Estimates from a network trained on simulations:

[ML-r2SCAN+rVV10] amorphous As7Te93 (remark: a learned potential made the glass): formation energy = 0.1 eV/atom
[ML-r2SCAN+rVV10] Li3GaAs2 (Ibam): mean linear thermal expansion at 300 K = 23 ppm/K